According to ML-DFT-r2SCAN, CoRh$_6$Pd (space group C2/m, No. 12) has an absorptive part of the interband relative permittivity at 2 eV of 31.2.
At the ML-DFT-r2SCAN level, SrSc(BS3)2 (space group R-3) shows an absorptive part of the interband relative permittivity at 2 eV of 0.631.